Formula & Space group & Case & Method & Unrelaxed defect formation energy [eV] \\
\hline
Er$_4$Cu$_7$Ge$_6$ & Im$\bar{3}$m & neutral Er vacancy, Er-rich & ML-r²SCAN & 3.80 \\
tetragonal Tb$_2$Ge$_2$O$_7$ & - & neutral O vacancy, O-rich & ML-r²SCAN & 4.59 \\
Ba$_2$YInS$_5$ & Cmc2$_1$ & neutral Y vacancy, Y-rich & ML-r2SCAN+rVV10 & 10.1 \\
HgPdIr$_2$O$_6$ & Cmmm & neutral Hg vacancy, Hg-rich & ML-r²SCAN & 1.92 \\
CaCd$_3$Se$_4$ & P$\bar{4}$3m & neutral Se vacancy, Se-rich & ML-r2SCAN+rVV10 & 3.95 \\
Sc$_3$GaN & P4/mmm & neutral N vacancy, N-rich & ML-r²SCAN & 5.3 \\
Sr3W2O9 & R-3m & neutral O vacancy, O-rich & ML-r²SCAN & 5.8 \\
Sr$_2$YAg$_5$S$_6$ & C2/m & neutral S vacancy, S-rich & ML-r²SCAN & 3.00 \\
YTiPt & P4/nmm & neutral Y vacancy, Y-rich & ML-r²SCAN & 3.49 \\
Zr2V3Ir & P63/mmc & neutral Zr vacancy, Zr-rich & ML-r²SCAN & 4.97 \\
Sr6Pd13Zn4 & Im-3m & neutral Pd vacancy, Pd-rich & ML-r²SCAN & 1.31 \\
K3LaP2O8 & P-3 & neutral K vacancy, K-rich & ML-r²SCAN & 5.3 \\
MgF$_2$ & P4$_2$/mnm & neutral Mg vacancy, Mg-rich & ML-r²SCAN & 15.0 \\
GaAs & P6$_3$mc & neutral As vacancy, As-rich & ML-r²SCAN & 4.10 \\
Al$_2$PAs & I$\bar{4}$2d & neutral Al vacancy, Al-rich & ML-r2SCAN+rVV10 & 5.08 \\
ZrSiS & P4/nmm & neutral Si vacancy, Si-rich & ML-r2SCAN+rVV10 & 2.30 \\
YLaGe & P4/nmm & neutral La vacancy, La-rich & ML-r²SCAN & 2.19 \\
Cs$_6$OBr$_3$ & R$\bar{3}$c & neutral Cs vacancy, Cs-rich & ML-r²SCAN & 1.58 \\
V$_3$WTe$_7$Se & R3m & neutral Se vacancy, Se-rich & ML-r2SCAN+rVV10 & 3.47 \\
La5Ge3 & I4/mcm & neutral Ge vacancy, Ge-rich & ML-r²SCAN & 2.92 \\
BaB$_2$S$_6$ & Cmce & neutral Ba vacancy, Ba-rich & ML-r²SCAN & 7.6 \\
Sr$_3$CrN$_3$ & P6$_3$/m & neutral N vacancy, N-rich & ML-r²SCAN & 3.39 \\
Pr2AlC & P63/mmc & neutral Al vacancy, Al-rich & ML-r²SCAN & 1.37 \\
CuTaO$_3$ & C2/m & neutral Ta vacancy, Ta-rich & ML-r²SCAN & 16.4 \\
Sb$_2$AsTe$_2$ & C2/m & neutral Te vacancy, Te-rich & ML-r²SCAN & 1.64 \\
MgSe & F$\bar{4}$3m & neutral Se vacancy, Se-rich & ML-r²SCAN & 4.84 \\
LaRu4S4 & P42/n & neutral Ru vacancy, Ru-rich & ML-r²SCAN & 1.42 \\
Cu$_2$GePbS$_4$ & Pmn2$_1$ & neutral Ge vacancy, Ge-rich & ML-r²SCAN & 3.32 \\
Y$_9$ZnCd$_4$Sb$_3$Te$_{11}$ & I$\bar{4}$3m & neutral Zn vacancy, Zn-rich & ML-r2SCAN+rVV10 & 1.06 \\
Ba$_2$Lu$_2$O$_5$ & Ima2 & neutral Lu vacancy, Lu-rich & ML-r²SCAN & 14.6 \\
SrAg$_5$ & F$\bar{4}$3m & neutral Ag vacancy, Ag-rich & ML-r²SCAN & 0.72 \\
MgNiSb & F$\bar{4}$3m & neutral Mg vacancy, Mg-rich & ML-r²SCAN & 2.14 \\